Estimates, from a fitted model

Inset: CrRuSb; ML-estimated transverse sound velocity = 2.9 km/s.